Estimates, from a fitted model

Columns: ML-estimated rigidity modulus [GPa]; ML-estimated compression modulus [GPa]; ML-estimated atomic volume [Å^3]; ML-estimated Debye temperature Θ_D [kelvin]; ML-estimated Knoop hardness [GPa]
Ge4InSr4 is 28.0 43.8 29 248 2.99
Zn1.8Mg1.2Sb0.995Bi0.995Te0.01 is 18.6 48.1 25 193 1.37